| compound | method | rigid work of separation [J/m²] |
|---|---|---|
| Ga(010)/single-layer MoTe2 contact | ML-r²SCAN+rVV10 | 0.6 |
| Bi(0001)/single-layer MoSe2 contact | ML-r²SCAN+rVV10 | 0.3 |
| TiN(110)/single-layer phosphorene contact | ML-r²SCAN+rVV10 | 2.0 |
| Pd(110)/single-layer MoSi2N4 contact | ML-r²SCAN+rVV10 | 0.7 |